Estimates for ideal, clean interfaces

At the ML-predicted r2SCAN+rVV10 level, the praseodymium (0001) (P6$_3$/mmc)/titanium disilicide (001) (Fddd) interface shows a work of separation W$_{sep}$ of 2.75 J/m².

At the ML-predicted r2SCAN+rVV10 level, the molybdenum disilicide (110) (I4/mmm)/LiGa (111) (Fd$\bar{3}$m) interface shows a work of separation W$_{sep}$ of 1.8 J/m².